Properties predicted by machine learning for possibly hypothetical materials

monoclinic Ac3La5Pt2S6O10 (space group P2_1, monoclinic) | ML-r²SCAN | electron effective mass m*: 1.6 mₑ
Ho2Ru3Si (space group R-3m) | ML-r²SCAN | bulk modulus K: 165 GPa
orthorhombic Mn3Po2Te (space group Pmmn, orthorhombic) | ML-r2SCAN+rVV10 | predicted bandgap: 1.1 eV
orthorhombic Y4CsS2(131) (space group Cmcm, orthorhombic) | ML-r2SCAN+rVV10 | surface energy: 0.8 J m⁻²
orthorhombic BaLaTe2PdS (space group C222_1, orthorhombic) | ML-r2SCAN+rVV10 | ΔHf: -1.7 eV/atom
orthorhombic RbBeSbTe3 (space group Aem2, orthorhombic), neutral Te vacancy, Te-rich growth conditions | ML-HSE06+D3 | defect formation energy: 1.6 eV
Mn2Al5Ge5 (space group Cmcm), (111) surface | ML-r²SCAN | E_vac − EF: 4.3 eV
tetragonal Li2Ru4Au2Al3 (space group I4/mmm, tetragonal) | ML-r2SCAN+rVV10 | bulk modulus K: 119 GPa
lead titanate–La0.5Y0.5Ga0.25Sc0.75O3 heterointerface grown on LaAl0.5Ga0.5O3(001) | an ML model of a dielectric-dependent hybrid + spin-orbit coupling (remark: this method failed a lab check) | CBO (La0.5Y0.5Ga0.25Sc0.75O3 relative to PbTiO3): 3.0 eV
orthorhombic MgB2C2(102) (space group Pbcm, orthorhombic) | ML-RPBE | ΔE_S (RPBE): -1.3 eV
tetragonal Sr2CaCrAtSe4 (space group I-42d, tetragonal) | ML-r2SCAN+rVV10 | electron effective mass m*: 2.3 mₑ
hafnium(10-10)/lead telluride (100) junction | ML-r2SCAN+rVV10 (remark: this method failed a lab check) | work of separation (WoS): 2.2 J m⁻²
titanium digermanide (111)/RbLaO2(0001) junction | ML-r2SCAN+rVV10 (remark: this method failed a lab check) | work of separation (WoS): 0.4 J m⁻²
AlP0.6875As0.3125–GaP0.875As0.125 heterointerface grown on GaAs(001) | ML-HSE06 + spin-orbit coupling (remark: this method failed a lab check) | CBO (GaAs0.125P0.875 relative to AlAs0.3125P0.6875): 0.3 eV
sodium chloride (100) on barium stannate (100), coincidence cell 2 | ML-r2SCAN+rVV10 with HSE06 band edges | VBO (NaCl relative to BaSnO3): -0.5 eV
LaSc0.75Y0.25O3/Ba0.5Pb0.5ZrO3 on SrHfO3(001) | an ML model of a dielectric-dependent hybrid + spin-orbit coupling (remark: this method failed a lab check) | CBO (Ba0.5Pb0.5ZrO3 relative to LaSc0.75Y0.25O3): -1.6 eV